Q: What does ML-r²SCAN give for AlGeO3 (P-31m, no. 162) (at a temperature of 300 K)?
A: The monoisotopic lattice thermal conductivity is 44 W/(m·K).

Q: What does ML-r²SCAN+rVV10 give for the (110) surface of Li3GeSe3 (C2221)?
A: The E_surf is 0.40 J/m2.

Task: estimate the ML-r²SCAN result for SrCr2O7 (P21) (remark: without LO-TO splitting).
Answer: highest Γ-point phonon frequency 1042 cm^-1

Task: estimate the ML-r²SCAN+rVV10 with HSE06 band edges result for a film of Cu(111) on wolframite-structured InTaO4(−111).
Answer: Schottky barrier Φn 2.09 eV

Q: What does ML-r²SCAN with HSE06 band edges give for interstitial Se in AgBSe2 (C2) (in the growth that favours it most) (remark: further charges may be stable)?
A: The formation energy with the Fermi level at midgap is 1.12 eV.

Q: What does ML-r²SCAN+D3 give for glassy Ge-Si-Se-As (22 at.% Si, 13 at.% Se and 10 at.% As, balance Ge) (remark: a learned potential made the glass)?
A: The E_form is -0.10 eV/atom.

Task: estimate the ML-r²SCAN+U result for Mg3Pd5Zr3O19 (P-1).
Answer: bulk modulus 145 GPa

Q: What does ML-r²SCAN+rVV10 with HSE06 band edges give for a film of Os(0001) on BaO-terminated cubic perovskite-structured BaSnO3(001)?
A: The Schottky barrier Φn is -0.06 eV.

Task: estimate the ML-r²SCAN result for a neutral missing calcium atom (v_Ca) in Ca2Pd2Ag (Immm, no. 71) (Ca-rich conditions).
Answer: formation enthalpy 2.50 eV

Task: estimate the ML-r²SCAN, averaged at 300 K, over all directions result for ScAl3GeSe7 (R-3, no. 148).
Answer: direction-averaged hole mass 1.46 m₀

Q: What does ML-r²SCAN+D3 give for amorphous Ga20Te63Se17 (remark: a learned potential made the glass)?
A: The E_form is -0.15 eV/atom.

Task: estimate the ML-r²SCAN+rVV10 result for B2 HoHg(110) on top of orthorhombic CaTiO3(001) (remark: this method failed a lab check).
Answer: work of separation 2.23 J/m2

Task: estimate the ML-r²SCAN result for Mg2Sc5Sb2Se (P1, no. 1).
Answer: bulk modulus 65 GPa

Q: What does ML-r²SCAN give for Na2PaNpN4 (P2/m, no. 10)?
A: The electron effective mass is 4.9 m₀.

Task: estimate the ML-r²SCAN+rVV10 result for amorphous As38In11Se40Te11 (remark: a learned potential made the glass).
Answer: Young's modulus 21.3 GPa

Q: What does ML-r²SCAN give for c-BN(110) contacted by PdGe?
A: The γ_int is 3.90 J/m2.

Task: estimate the ML-r²SCAN result for β-Ga2O3(100) contacted by TaSn2.
Answer: γ_int 0.85 J/m2

Q: What does ML-r²SCAN with hybrid band edges give for the a-Be0.7Sn0.3O1.3/4H-SiC insulator-semiconductor interface (remark: a learned potential made the glass; this method failed a lab check)?
A: The conduction-edge offset (Be0.7Sn0.3O1.3 relative to 4H-SiC) is -0.54 eV.

Q: What does ML-r²SCAN give for the (22-1) surface of Sr2PdO3 (C2/c)?
A: The valence band maximum below the vacuum level is 3.50 eV.

Task: estimate the ML-r²SCAN+rVV10 with HSE06 band edges result for a film of La(001) on Ca-terminated orthorhombic perovskite-structured CaZrO3(010).
Answer: Schottky barrier Φn 0.72 eV

Task: estimate the ML-r²SCAN result for a single silver impurity atom in bcc Cr.
Answer: dissolution energy from the elemental solute 1.91 eV

Task: estimate the ML-r²SCAN result for ZrTaMn6Al4F2 (R3m).
Answer: E_form -0.76 eV/atom

Q: What does ML-TASK give for Hf6Bi2MoSe9O9 (P-3m1)?
A: The predicted bandgap is 0.55 eV.

Q: What does ML-r²SCAN+rVV10 give for Ti2TaS6 (C2/m)?
A: The E_form is -1.42 eV/atom.

Task: estimate the ML-r²SCAN result for Sc4Al4O11 (P1, no. 1).
Answer: predicted bandgap 1.71 eV

Q: What does ML-r²SCAN and r²SCAN+rVV10 give for La3InSe6 (Cmc21)?
A: The ε∞ is 6.67.

Q: What does ML-r²SCAN+rVV10 give for amorphous Bi55Nb27Ge15Al3 oxide (remark: a learned potential made the glass)?
A: The E_form is -1.97 eV/atom.

Task: estimate the ML-RPBE result for VMnSIr5(1 0 1) (P4/mmm, no. 123).
Answer: RPBE adsorption energy of H -0.50 eV

Q: What does ML-HSE06 with spin–orbit coupling give for the ZnS/Ga0.3125Al0.6875As heterojunction, coherently strained to (110)-oriented InAs (remark: this method failed a lab check)?
A: The electron barrier from ZnS into Al0.6875Ga0.3125As is 0.41 eV.

Q: What does ML-HSE06 give for Sr4BiAs2 (I-42d, no. 122)?
A: The predicted bandgap is 0.00 eV.

Task: estimate the ML-r²SCAN+rVV10 result for Na8Cd(0 0 1) (I4/mmm, no. 139).
Answer: E_vac − EF 2.73 eV

Task: estimate the ML-r²SCAN result for W3Ru on amorphous SiO2 (remark: a learned potential made the glass).
Answer: unrelaxed W_sep 1.52 J/m2